At the ML-r²SCAN+rVV10 with HSE06 band edges level, β-ZrMo<sub>2</sub>O<sub>8</sub>(20-1) on an orthorhombic KNbO<sub>3</sub>(010) substrate shows a VBO (ZrMo<sub>2</sub>O<sub>8</sub> − KNbO<sub>3</sub>) of -0.5 eV.
At the ML-r²SCAN+rVV10 with HSE06 band edges level, rhombohedral Sb<sub>2</sub>TeSe<sub>2</sub>(0001) on an α-BiTaO<sub>4</sub>(010) substrate shows a VBO (Sb<sub>2</sub>TeSe<sub>2</sub> − BiTaO<sub>4</sub>) of 1.0 eV.
According to ML-r²SCAN+rVV10 with HSE06 band edges, tetragonal GeO<sub>2</sub>(100) on a tetragonal Ca<sub>4</sub>As<sub>2</sub>O(001) substrate has a VBO (GeO<sub>2</sub> − Ca<sub>4</sub>As<sub>2</sub>O) of -3.6 eV.
According to ML-r²SCAN+rVV10 with HSE06 band edges, P63/mmc MoS2(0001) on Pm-3m Mg3NF3(100), fit 2 has a VBO (MoS<sub>2</sub> − Mg<sub>3</sub>NF<sub>3</sub>) of 0.6 eV.
According to ML-r²SCAN+rVV10 with HSE06 band edges, R-3m BaNiF6(11-20) on Pm-3m BaZrO3(100) has a VBO (BaNiF<sub>6</sub> − BaZrO<sub>3</sub>) of -2.6 eV.
At the ML-r²SCAN+rVV10 with HSE06 band edges level, half-Heusler DyNiSb(100) on a rhombohedral NiTiO<sub>3</sub>(0001) substrate (remark: 4f levels left out) shows a VBO (DyNiSb − NiTiO<sub>3</sub>) of 3.4 eV.
According to ML-r²SCAN+rVV10 with HSE06 band edges, orthorhombic SrV<sub>2</sub>O<sub>6</sub>(100) on a hexagonal MoSe<sub>2</sub>(0001) substrate has a VBO (SrV<sub>2</sub>O<sub>6</sub> − MoSe<sub>2</sub>) of -3.7 eV.
According to ML-r²SCAN+rVV10 with HSE06 band edges, rhombohedral Sb<sub>2</sub>Te<sub>2</sub>Se(0001) on a trigonal HfSe<sub>2</sub>(0001) substrate has a VBO (Sb<sub>2</sub>Te<sub>2</sub>Se − HfSe<sub>2</sub>) of 0.8 eV.
At the ML-r²SCAN+rVV10 with HSE06 band edges level, P42/mnm MnO2(110) on R-3m SnSb2Te4(0001) shows a VBO (MnO<sub>2</sub> − SnSb<sub>2</sub>Te<sub>4</sub>) of -1.6 eV.
According to ML-r²SCAN+rVV10 with HSE06 band edges, cubic HfO<sub>2</sub>(111) on a cubic SrCl<sub>2</sub>(111) substrate has a VBO (HfO<sub>2</sub> − SrCl<sub>2</sub>) of 0.3 eV.
At the ML-r²SCAN+rVV10 with HSE06 band edges level, rhombohedral Sr<sub>2</sub>NBr(10-14) on a cubic CsF(100) substrate shows a VBO (Sr<sub>2</sub>NBr − CsF) of 4.9 eV.
According to ML-r²SCAN+rVV10 with HSE06 band edges, orthorhombic Ag<sub>2</sub>GeO<sub>3</sub>(001) on a cubic InP(110) substrate has a VBO (Ag<sub>2</sub>GeO<sub>3</sub> − InP) of -0.5 eV.
At the ML-r²SCAN+rVV10 with HSE06 band edges level, tetragonal BaTiO<sub>3</sub>(110) on a hexagonal CaIn<sub>2</sub>P<sub>2</sub>(10-10) substrate shows a VBO (BaTiO<sub>3</sub> − CaIn<sub>2</sub>P<sub>2</sub>) of -3.7 eV.
At the ML-r²SCAN+rVV10 with HSE06 band edges level, tetragonal SnO<sub>2</sub>(100) on a tetragonal PtS(110) substrate shows a VBO (SnO<sub>2</sub> − PtS) of -2.5 eV.
At the ML-r²SCAN+rVV10 with HSE06 band edges level, P3221 SiO2(10-11) on I41/amd In2S3(001) shows a VBO (SiO<sub>2</sub> − In<sub>2</sub>S<sub>3</sub>) of -2.4 eV.
According to ML-r²SCAN+rVV10 with HSE06 band edges, tetragonal CdSnAs<sub>2</sub>(110) on a hexagonal WS<sub>2</sub>(0001) substrate has a VBO (CdSnAs<sub>2</sub> − WS<sub>2</sub>) of 0.3 eV.
At the ML-r²SCAN+rVV10 with HSE06 band edges level, R-3m KLaO2(0001) on Pnma GeS(001) shows a VBO (KLaO<sub>2</sub> − GeS) of 0.7 eV.
According to ML-r²SCAN+rVV10 with HSE06 band edges, trigonal PtS<sub>2</sub>(0001) on a tetragonal SnO<sub>2</sub>(100) substrate has a VBO (PtS<sub>2</sub> − SnO<sub>2</sub>) of 2.8 eV.
According to ML-r²SCAN+rVV10 with HSE06 band edges, rhombohedral RbLuO<sub>2</sub>(10-14) on a rock-salt MgO(100) substrate has a VBO (RbLuO<sub>2</sub> − MgO) of 0.4 eV.
At the ML-r²SCAN+rVV10 with HSE06 band edges level, cubic PbSe(100) on a half-Heusler LiZnP(110) substrate shows a VBO (PbSe − LiZnP) of 0.0 eV.
According to ML-r²SCAN+rVV10 with HSE06 band edges, tetragonal SrS<sub>2</sub>(001) on a cubic LaP(100) substrate, coincidence cell 2 has a VBO (SrS<sub>2</sub> − LaP) of -0.9 eV.
At the ML-r²SCAN+rVV10 with HSE06 band edges level, cubic SrSe(100) on an orthorhombic RuP<sub>2</sub>(010) substrate shows a VBO (SrSe − RuP<sub>2</sub>) of -0.2 eV.
At the ML-r²SCAN+rVV10 with HSE06 band edges level, I-42d CuGaSe2(110) on Pnma BaCeO3(001) shows a VBO (CuGaSe<sub>2</sub> − BaCeO<sub>3</sub>) of 2.2 eV.
According to ML-r²SCAN+rVV10 with HSE06 band edges, R-3m BaGeF6(11-20) on R-3 CaSnO3(0001) has a VBO (BaGeF<sub>6</sub> − CaSnO<sub>3</sub>) of -4.0 eV.